Neural-network predictions (not calculations).

Formula & Symmetry & Functional & Room-temperature resistivity [μΩ-cm] \\
\hline
Mg$_2$Ta$_2$GaAs & #63 & ML-r2SCAN & 36 \\
Sm2YMg2Sc & P2/m & ML-r2SCAN & 117 \\
Sr$_2$Ca$_4$Ga$_3$Pt$_6$ & #71 & ML-r2SCAN & 32 \\
Ca$_3$Sc$_5$Al$_4$Cu$_3$ & #9 & ML-PBEsol & 126 \\
LaCoGa$_3$ & #107 & ML-r2SCAN & 41 \\
La4P3Br & Cmmm & ML-r2SCAN & 27 \\
SrNi4Ge12 & Im-3 & ML-r2SCAN & 61 \\
Sc$_3$SiB$_5$ & #155 & ML-r2SCAN & 15 \\
CePt$_2$B$_2$C & #139 & ML-r2SCAN & 48 \\
Cr2PbC & P63/mmc & ML-r2SCAN & 42 \\
Li$_{13}$ErZr$_3$ & #226 & ML-r2SCAN & 70 \\
MgAl$_2$Ni$_{15}$Sn$_2$ & #123 & ML-r2SCAN & 25 \\